Wherever a method is named below, the value is a machine-learned estimate of what it would give, not a calculation or measurement. Some random noise has been added.

As for Mo(110) in contact with Sr-ended SrHfO3(010) (orthorhombic perovskite structure) across an interface containing 3.0 N atoms per square nanometre (remark: not checked against measurements), the impurity-modified work of separation with ML-predicted r2SCAN comes out at 0.58 J/m².
The segregation energy per atom (most stable interface position minus a position inside the semiconductor) obtained with ML-predicted r2SCAN for the B interstitial where LaSi2 meets Ge(001) (remark: an idealized interface) is -2.8 eV.
System: Al3Sc(111) bonded to rutile-type MgF2(110) with 13.5 atoms/nm² of C in between (remark: not checked against measurements); functional: ML-predicted r2SCAN; relaxed adhesion energy (work per area to split the interface, minimized over which surface keeps the impurity): about 0.83 J/m2.
In the ML-predicted r2SCAN description of one Ni atom in an interstitial position at the Si(001) face beneath a layer of Li (bcc) (remark: an idealized interface), the solute segregation energy (energy with the dopant at its preferred interface site less that with it in the semiconductor) is -1.3 eV.
Density functional theory with ML-predicted HSE06 puts the pair binding energy (neutral charge states, negative if unbound) for a pair of adjacent defects in SiGe (F-43m) comprising one Sc atom in place of a host Ge atom and C on the Ge sublattice at about 0.6 eV.
For reference, the ML-predicted HSE06 cluster binding energy (isolated neutral vacancy and dopants minus the neutral cluster) for the Be2In2V cluster in Si (Fd-3m) is 6.13 eV.
We consider a defect pair in bulk hexagonal BN with S at an interstitial site next to substitutional Sc on the B site, for which the ML-predicted HSE06 neutral binding energy (referenced to the two isolated neutral defects, positive if pairing is favoured) is about 1.61 eV.
For germanium containing Cl at an interstitial site attached to the vacancy-dopant cluster Al4V (remark: all defects neutral), we find the ML-predicted HSE06 binding energy of the added interstitial to be about 4.9 eV.
Applied to an extra vanadium atom between lattice sites next to substitutional Ga on the C site in C (Fd-3m), ML-predicted HSE06 gives the defect-pair binding energy (all species neutral, positive for attraction) as 5.9 eV.
In this work, the relaxed separation energy per unit area for a film of TiN(001) on MnP-type PtSi(011) with S at a dose of 2.6e14 cm^-2 at the interface (remark: this method has passed no lab check, and failed one on pairs that react) at the ML-predicted r2SCAN+rVV10 level is about 0.90 J/m².
For an interstitial Cr atom at the interface of Ti3Ga on Si(111) (remark: an idealized interface), ML-predicted r2SCAN gives the segregation energy (final minus initial energy as the dopant leaves the semiconductor interior for the best interface site) as -2.2 eV.
We report the ML-predicted r2SCAN interfacial segregation energy for As on a host lattice site at the junction of Yb and Si(001) (remark: an idealized interface) as -1.56 eV.
With exchange and correlation described by ML-predicted HSE06, the pair binding energy (neutral charge states, negative if unbound) for the 1NN complex of the As-on-Si substitution with the Mn-on-Ge substitution in SiGe, ordered as zinc blende (the real alloy is random) is 2.3 eV.
As for the complex formed when an interstitial H atom joins a vacant site bordered by three Ga in substitutional positions in Ge (Fd-3m), the trap binding energy (last interstitial only, all species neutral, positive if trapped) with ML-predicted HSE06 comes out at 2.44 eV.
We report the ML-predicted r2SCAN work of separation (relaxed, with the impurity staying on whichever surface gives the lower energy) for the Ru(0001)/Sr-ended SrSnO3(010) (orthorhombic perovskite structure) boundary decorated with an amount of S equivalent to 0.40 ML (remark: not checked against measurements) as 0.3 J/m².
ML-predicted HSE06 puts the defect-pair binding energy for one H atom in place of a host O atom next to interstitial C in bixbyite In2O3 (remark: all defects neutral) at 0.5 eV.
